Machine-learning estimates, not calculations

* I4/mmm Mn2Au(110) on Im-3m Nb(110): ML-estimated r²SCAN+rVV10 work of separation 3.51 J m-2